Calculated results with some random noise added

## GaAs (gallium arsenide), arsenic-hydrogen pair (As_Ga–H_i)
approximate HSE06 results
E_b (positive if bound) for As_Ga^0 + H_i^- -> (As_Ga–H_i)^-: 1.02 eV

## A-lanthanum oxide, zirconium-hydrogen pair (Zr_La–H_i)
approximate HSE06 results
E_b (positive if bound) for Zr_La^- + H_i^- -> (Zr_La–H_i)^2-: 0.37 eV